{"formula": "Imma BaAg2(011) on R-3m TlBiTe2(0001)", "xc": "ML-r2SCAN+rVV10 with HSE06 band edges", "remark": "this method failed a lab check", "electron barrier [eV]": -0.64}
{"formula": "YGe(010) (Cmcm)/RbMnF3(110) (Pm-3m) stack", "xc": "ML-r2SCAN+rVV10 with HSE06 band edges", "remark": "this method failed a lab check", "electron barrier [eV]": 1.68}
{"formula": "NdMg2(110) (Fd-3m)/ZnGeAs2(110) (I-42d) stack", "xc": "ML-r2SCAN+rVV10 with HSE06 band edges", "remark": "this method failed a lab check; 4f levels left out", "electron barrier [eV]": 0.50}
{"formula": "Mo(100) (Im-3m)/AlInP2(001) (P-4m2) [zincblende (100)] stack", "xc": "ML-r2SCAN+rVV10 with HSE06 band edges", "remark": "this method failed a lab check", "electron barrier [eV]": 1.01}
{"formula": "HfB2(11-20) (P6/mmm)/Si(110) (Fd-3m) stack", "xc": "ML-r2SCAN+rVV10 with HSE06 band edges", "remark": "this method failed a lab check", "electron barrier [eV]": 0.48}
{"formula": "Ti5Si3(10-10) (P63/mcm)/CaSe(100) (Fm-3m) stack", "xc": "ML-r2SCAN+rVV10 with HSE06 band edges", "remark": "this method failed a lab check", "electron barrier [eV]": 0.21}
{"formula": "Pm-3m ZrRu(100) on P42/mnm MgF2(110), fit 2", "xc": "ML-r2SCAN+rVV10 with HSE06 band edges", "remark": "this method failed a lab check", "electron barrier [eV]": 2.21}
{"formula": "TaN(100) (Fm-3m)/RbCl(100) (Fm-3m) stack", "xc": "ML-r2SCAN+rVV10 with HSE06 band edges", "remark": "this method failed a lab check", "electron barrier [eV]": 0.84}